{"compound": "Ga₀.₇₅Al₀.₂₅As–In₀.₀₆₂₅Al₀.₃₇₅Ga₀.₅₆₂₅P heterointerface grown on InAs(001)", "method": "ML-HSE06 with spin–orbit coupling", "remark": "this method failed a lab check", "electron barrier from the first layer into the second [eV]": 0.08}